Formula, Space group, Case, Functional, Remark, Result
a-Si0.44P0.19Al0.19Sn0.18O2, -, -, ML-r²SCAN with HSE06's shift, a learned potential made the glass; this method failed a lab check, predicted E_Tauc 4.77 eV
VMo5, Cmmm, -, ML-r2SCAN meta-GGA, -, predicted band gap 0.00 eV
amorphous Zn0.55Pt0.3B0.15 alloy, -, -, ML-r2SCAN meta-GGA, a learned potential made the glass, density ρ 11.06 g cm⁻³
a-Se0.8Si0.13Ga0.07, -, -, an ML model of a learned potential, -, density ρ 3.79 g cm⁻³
"amorphous SiO2/HfO2 with a mixed-oxide dipole layer (50% Pm, 50% Ca, 3.6×10¹⁴ cations/cm²)", -, -, ML-r2SCAN meta-GGA, a learned potential made the glass; this method failed a lab check; the HfO2 is largely crystalline, Vth shift -0.749 V
YCu2GaSi, #107, -, ML-r2SCAN meta-GGA, -, bulk elastic modulus 115 GPa
amorphous W51B33Sn16 oxide, -, -, ML-r²SCAN+rVV10, a learned potential made the glass, formation energy per atom (E_form) -2.21 eV per atom
AgPb(PO4)2, #12, -, ML-r2SCAN meta-GGA, -, predicted band gap 0.55 eV
a-Ge0.85Al0.15O1.93, -, -, ML-r2SCAN meta-GGA, a learned potential made the glass, formation energy per atom (ΔEf) -2.23 eV per atom
K3VO3S, P21/m, Ti on V's site, ML-r²SCAN with HSE06 band edges, further charges may be stable, (+/0) level relative to the valence band maximum 0.76 eV
Ag2BiCl5, #15, "silver vacancy (Va(Ag)) diffusion, ion charge: 1, path: the easiest", ML-HSE06 on a learned potential's paths, -, migration energy ΔEm 0.43 eV
amorphous Si55Lu36Co9 oxide, -, -, ML-r²SCAN+rVV10, a learned potential made the glass, formation energy per atom (E_form) -3.19 eV per atom
c-BN(001) covered by Ti4P3, -, -, ML-r²SCAN with HSE06 band edges, this method failed a lab check, Ec − EF at the interface 3.40 eV
Li2TiTeO6, #34, -, ML-HSE06 hybrid DFT, -, optical permittivity ε_opt 3.95
Sc11Ta3O24, #1, -, ML-HSE06 hybrid DFT, without LO-TO splitting, top zone-centre optical mode 828 cm⁻¹
ordered ScTa0.1Nb0.9O4 (001), #5, -, an ML model of the study of adsorption in HSE06 (starting from r²SCAN's structures), -, E_ads(F) from HSE06 1.49 eV
Cd4OS3, #160, hydrogen interstitial (H(i)), ML-DD-RSH-CAM, further charges may be stable, (+/0) level relative to the valence band maximum 2.09 eV
gallium nitride (GaN), #186, substitutional zirconium on the gallium site (ZrGa), ML-r²SCAN with HSE06 band edges, further charges may be stable, (0/−) level relative to the valence band maximum 3.62 eV
CaRuRhB2, F222, -, ML-r2SCAN meta-GGA, -, predicted band gap 0.00 eV
a-In0.84Y0.16Ox, -, -, ML-r²SCAN+rVV10, a learned potential made the glass, E 109 GPa
Y3Rh4Si4, Immm, "Y and Rh on each other's sites, charge: 0", ML-r2SCAN meta-GGA, -, total energy change on exchanging the positions of two nearby atoms 3.29 eV
ordered In0.25Ga0.75N, #31, -, ML-r2SCAN meta-GGA, without LO-TO splitting, top zone-centre optical mode 692 cm⁻¹
Y2MgCrO6, R-3, -, ML-r²SCAN+U, -, electron effective mass 3.9 m0
Mg3Co10Ni9Ge2B3, #221, -, ML-r2SCAN meta-GGA, -, shear modulus 83 GPa
As, Cmce, dilute Rh solute, ML-r²SCAN+rVV10, -, solution energy relative to the elemental solute 0.04 eV
Cu2WO4, P-1, Nb on W's site, ML-HSE06 hybrid DFT, further charges may be stable, (0/−) level relative to the valence band maximum 0.65 eV
TiAlN2(001) [rock salt (100)] deposited on Bi2Se3O10(110), -, -, ML-r²SCAN+rVV10 with HSE06 band edges, this method failed a lab check, Ec − EF at the interface 0.87 eV
Mg32V7MoO40, P4/m, -, ML-r²SCAN+U, -, bulk elastic modulus 171 GPa
RbKAuBi, #62, -, ML-r²SCAN+rVV10, -, mh 1.89 m0
amorphous Ge74Bi26, -, -, ML-r2SCAN meta-GGA, a learned potential made the glass; the modulus is about 15% above a fully relaxed glass's, E 53 GPa
Au(111) on LaInO3(010) (orthorhombic perovskite structure), -, -, ML-r²SCAN+rVV10 with HSE06 band edges, -, Ec − EF at the interface 2.62 eV
Sr2ScRuO6, P21/c, -, ML-r2SCAN meta-GGA, -, shear modulus 85 GPa